Task: estimate the ML-r2SCAN result for the (010) surface plane of CdF6Ni2 (space group Imm2).
Answer: ionization potential 7.37 eV

Task: estimate the ML-r2SCAN+rVV10 result for the (001) surface plane of CdSe2Zn (space group P-4m2).
Answer: ionization potential 5.74 eV

Q: What does ML-r2SCAN give for the (10-11) surface plane of Lu2MoO6 (space group P-3m1)?
A: The ionization potential is 6.98 eV.

Q: What does ML-r2SCAN give for the (001) surface plane of GeO4Rb2Sr (space group I-42m)?
A: The ionization potential is 3.48 eV.

Task: estimate the ML-r2SCAN result for the (010) surface plane of O7Sr3Zr2 (space group Cmcm).
Answer: ionization potential 4.34 eV

Q: What does ML-r2SCAN give for the (111) surface plane of CaN3W (space group C2/m)?
A: The ionization potential is 4.71 eV.

Q: What does ML-r2SCAN give for the (100) surface plane of AsGa7Se20 (space group Cm)?
A: The ionization potential is 5.58 eV.

Q: What does ML-r2SCAN+rVV10 give for the (001) surface of KAg3In4Se6 (space group C2/m)?
A: The ionization potential is 4.29 eV.

Q: What does ML-r2SCAN+rVV10 give for the (011) surface plane of C30H22N2S6 (space group P-1)?
A: The ionization potential is 4.95 eV.

Task: estimate the ML-r2SCAN result for the (111) surface plane of F2Sr (space group Fm-3m).
Answer: ionization potential 8.20 eV

Task: estimate the ML-r2SCAN+rVV10 result for the (100) surface plane of Gd2MoO6 (space group I4_1/acd).
Answer: ionization potential 6.18 eV

Q: What does ML-r2SCAN give for the (010) surface plane of N3ScW (space group C2/c)?
A: The ionization potential is 5.86 eV.

Task: estimate the ML-r2SCAN result for the (001) surface of Mg7BeSi16O40 (space group P2).
Answer: ionization potential 7.03 eV

Q: What does ML-r2SCAN+rVV10 give for the (10-12) surface plane of Al2S2Se2V (space group P-3m1)?
A: The ionization potential is 4.92 eV.

Task: estimate the ML-r2SCAN+rVV10 result for the (010) surface plane of K3NpS4 (space group Cmc2_1).
Answer: ionization potential 3.65 eV

Q: What does ML-r2SCAN+rVV10 give for the (110) surface plane of CsNaTe (space group C2)?
A: The ionization potential is 3.51 eV.